# A fitted model's guesses for materials that may not exist

ML-r2SCAN+rVV10 run on monolayer GaS on Rh(111) finished: unrelaxed work of separation = 1.2 J/m²
ML-r2SCAN+rVV10 run on monolayer ZrS3/ZrSiS finished: unrelaxed work of separation = 0.3 J/m²
ML-r2SCAN+rVV10 run on monolayer GaTe/Pd (111) finished: unrelaxed work of separation = 1.4 J/m²
ML-r2SCAN+rVV10 run on monolayer phosphorene on Rh(111) finished: unrelaxed work of separation = 3.8 J/m²
ML-r2SCAN+rVV10 run on monolayer α-In2Se3 (tetrahedral In down)/TaS2 finished: unrelaxed work of separation = 0.3 J/m²
ML-r2SCAN+rVV10 run on monolayer α-In2Se3 (tetrahedral In down)/TiN (110) finished: unrelaxed work of separation = 2.8 J/m²
ML-r2SCAN+rVV10 run on monolayer ZrNCl on Fe(110) finished: unrelaxed work of separation = 0.4 J/m²
ML-r2SCAN+rVV10 run on monolayer arsenene/NiSi2 (111) finished: unrelaxed work of separation = 0.7 J/m²
ML-r2SCAN+rVV10 run on monolayer MoSSe (S side down) on PdTe2 finished: unrelaxed work of separation = 0.3 J/m²
ML-r2SCAN+rVV10 run on monolayer SnO on Au(100) finished: unrelaxed work of separation = 1.3 J/m²
ML-r2SCAN+rVV10 run on monolayer SnSe2/Ta2Se finished: unrelaxed work of separation = 0.5 J/m²
ML-r2SCAN+rVV10 run on monolayer α-In2Se3 (tetrahedral In down) on Mg(0001) finished: unrelaxed work of separation = 1.0 J/m²
ML-r2SCAN+rVV10 run on monolayer HfS2/Au (110) finished: unrelaxed work of separation = 0.7 J/m²
ML-r2SCAN+rVV10 run on monolayer GeS/graphite finished: unrelaxed work of separation = 0.3 J/m²
ML-r2SCAN+rVV10 run on monolayer GeSe/CoSi2 (111) finished: unrelaxed work of separation = 1.2 J/m²
ML-r2SCAN+rVV10 run on monolayer Bi2Te3/Ta2Se finished: unrelaxed work of separation = 0.3 J/m²
ML-r2SCAN+rVV10 run on monolayer WS2 on Bi(0001) finished: unrelaxed work of separation = 0.3 J/m²
ML-r2SCAN+rVV10 run on monolayer ZrSe2/Sb (01-12) finished: unrelaxed work of separation = 0.4 J/m²
ML-r2SCAN+rVV10 run on monolayer MoTe2 on Au(100) finished: unrelaxed work of separation = 0.9 J/m²
ML-r2SCAN+rVV10 run on monolayer MoS2 on Ti3C2Cl2 finished: unrelaxed work of separation = 0.3 J/m²
ML-r2SCAN+rVV10 run on monolayer WSi2N4/VSe2 finished: unrelaxed work of separation = 0.3 J/m²
ML-r2SCAN+rVV10 run on monolayer HfSe2/Pd (111) finished: unrelaxed work of separation = 1.2 J/m²
ML-r2SCAN+rVV10 run on monolayer SnO/Hf (0001) finished: unrelaxed work of separation = 1.6 J/m²
ML-r2SCAN+rVV10 run on monolayer MoSSe (Se side down)/RhTe2 finished: unrelaxed work of separation = 0.3 J/m²
ML-r2SCAN+rVV10 run on monolayer SnS/1T-TaS2 finished: unrelaxed work of separation = 0.4 J/m²
ML-r2SCAN+rVV10 run on monolayer SnSe2/NiAl (110) finished: unrelaxed work of separation = 4.5 J/m²
ML-r2SCAN+rVV10 run on monolayer PbI2/Ti (10-11) finished: unrelaxed work of separation = 2.9 J/m²
ML-r2SCAN+rVV10 run on monolayer Sb2Te3/Td-MoTe2 finished: unrelaxed work of separation = 0.3 J/m²
ML-r2SCAN+rVV10 run on monolayer SnS2/Pt (110) finished: unrelaxed work of separation = 2.2 J/m²
ML-r2SCAN+rVV10 run on monolayer MoSe2/Y (0001) finished: unrelaxed work of separation = 2.0 J/m²
ML-r2SCAN+rVV10 run on monolayer GaTe/Ru (0001) finished: unrelaxed work of separation = 1.4 J/m²
ML-r2SCAN+rVV10 run on monolayer MoSSe (S side down)/TaC (100) finished: unrelaxed work of separation = 0.8 J/m²